{"formula": "MnFeV4O12", "sg": "C2/c", "xc": "ML-r2SCAN+U", "remark": "without LO-TO splitting", "top zone-centre optical mode [cm-1]": 970}
{"formula": "ordered Si0.125Ge0.875", "sg": "P-43m", "xc": "ML-DFT (r2SCAN)", "remark": "without LO-TO splitting", "top zone-centre optical mode [cm-1]": 376}
{"formula": "YSc2LuS6", "sg": "R3", "xc": "ML-DFT (r2SCAN)", "remark": "without LO-TO splitting", "top zone-centre optical mode [cm-1]": 345}
{"formula": "GaAlHfF6", "sg": "P312", "xc": "ML-r2SCAN+U", "remark": "without LO-TO splitting", "top zone-centre optical mode [cm-1]": 600}
{"formula": "Na4Li2Ni3C6O18", "sg": "P-1", "xc": "ML-DFT (r2SCAN)", "remark": "without LO-TO splitting", "top zone-centre optical mode [cm-1]": 1565}
{"formula": "Ba3Mg4F16", "sg": "Pmn2_1", "xc": "ML-DFT (r2SCAN)", "remark": "without LO-TO splitting", "top zone-centre optical mode [cm-1]": 537}
{"formula": "Ba4Sn4TeSeO6", "sg": "P1", "xc": "ML-r2SCAN+rVV10", "remark": "without LO-TO splitting", "top zone-centre optical mode [cm-1]": 601}
{"formula": "ScAlTe3", "sg": "P6_3/mmc", "xc": "ML-DFT (r2SCAN)", "remark": "without LO-TO splitting", "top zone-centre optical mode [cm-1]": 369}
{"formula": "Fr2AuPO4", "sg": "C2/m", "xc": "ML-DFT (r2SCAN)", "remark": "without LO-TO splitting", "top zone-centre optical mode [cm-1]": 1088}
{"formula": "RbCrO2", "sg": "R-3m", "xc": "ML-DFT (r2SCAN)", "remark": "without LO-TO splitting", "top zone-centre optical mode [cm-1]": 553}
{"formula": "Li8Ti3Mo3S13", "sg": "C2/c", "xc": "ML-DFT (r2SCAN)", "remark": "without LO-TO splitting", "top zone-centre optical mode [cm-1]": 437}
{"formula": "YAu2VSe4", "sg": "I222", "xc": "ML-r2SCAN+rVV10", "remark": "without LO-TO splitting", "top zone-centre optical mode [cm-1]": 296}
{"formula": "Ga2AlS4", "sg": "R-3m", "xc": "ML-PBEsol+U", "remark": "without LO-TO splitting", "top zone-centre optical mode [cm-1]": 430}
{"formula": "Sr2Zr2ZnSi3Ir4", "sg": "Pmma", "xc": "ML-DFT (r2SCAN)", "remark": "without LO-TO splitting", "top zone-centre optical mode [cm-1]": 393}
{"formula": "CuFeP4O12", "sg": "C2/m", "xc": "ML-r2SCAN+U", "remark": "without LO-TO splitting", "top zone-centre optical mode [cm-1]": 1313}
{"formula": "Ca3Mg3V13H3O35", "sg": "P-1", "xc": "ML-r2SCAN+U", "remark": "without LO-TO splitting", "top zone-centre optical mode [cm-1]": 2642}
{"formula": "ZnMn2O6", "sg": "P-31m", "xc": "ML-r2SCAN+U", "remark": "without LO-TO splitting", "top zone-centre optical mode [cm-1]": 671}
{"formula": "NiAl31O48", "sg": "P1", "xc": "ML-DFT (r2SCAN)", "remark": "without LO-TO splitting", "top zone-centre optical mode [cm-1]": 872}
{"formula": "ordered SiSnTe1.5Se1.5", "sg": "P-1", "xc": "ML-r2SCAN+rVV10", "remark": "without LO-TO splitting", "top zone-centre optical mode [cm-1]": 486}
{"formula": "Ag2GaSbSe4", "sg": "I-4", "xc": "ML-r2SCAN+rVV10", "remark": "without LO-TO splitting", "top zone-centre optical mode [cm-1]": 232}
{"formula": "MnIn3Si4P2O19", "sg": "R-3", "xc": "ML-r2SCAN+U", "remark": "without LO-TO splitting", "top zone-centre optical mode [cm-1]": 1177}
{"formula": "Li2C2O4", "sg": "P21/c", "xc": "ML-DFT (r2SCAN)", "remark": "without LO-TO splitting", "top zone-centre optical mode [cm-1]": 1757}
{"formula": "Nd3AsSe3", "sg": "I4_132", "xc": "ML-r2SCAN+rVV10", "remark": "without LO-TO splitting", "top zone-centre optical mode [cm-1]": 200}
{"formula": "CaTi2O5", "sg": "Pbam", "xc": "ML-r2SCAN+U", "remark": "without LO-TO splitting", "top zone-centre optical mode [cm-1]": 852}
{"formula": "LiSiBS4", "sg": "I-4", "xc": "ML-hybrid DFT (HSE06)", "remark": "without LO-TO splitting", "top zone-centre optical mode [cm-1]": 665}
{"formula": "MgNi3F8", "sg": "R-3m", "xc": "ML-r2SCAN+U", "remark": "without LO-TO splitting", "top zone-centre optical mode [cm-1]": 518}
{"formula": "ordered MgTe0.5Se0.5", "sg": "R3m", "xc": "ML-r2SCAN+rVV10", "remark": "without LO-TO splitting", "top zone-centre optical mode [cm-1]": 297}
{"formula": "IrPO3", "sg": "R3c", "xc": "ML-r2SCAN+U", "remark": "without LO-TO splitting", "top zone-centre optical mode [cm-1]": 1062}
{"formula": "Ba2Ga2GeTeO12", "sg": "P4_2/mnm", "xc": "ML-DFT (r2SCAN)", "remark": "without LO-TO splitting", "top zone-centre optical mode [cm-1]": 808}
{"formula": "Na3Sr2UO6", "sg": "R3", "xc": "ML-r2SCAN+U", "remark": "without LO-TO splitting", "top zone-centre optical mode [cm-1]": 593}
{"formula": "K2PdI2Br4", "sg": "I4/mmm", "xc": "ML-r2SCAN+rVV10", "remark": "without LO-TO splitting", "top zone-centre optical mode [cm-1]": 263}
{"formula": "Y2InNbO7", "sg": "P2_1/c", "xc": "ML-DFT (r2SCAN)", "remark": "without LO-TO splitting", "top zone-centre optical mode [cm-1]": 804}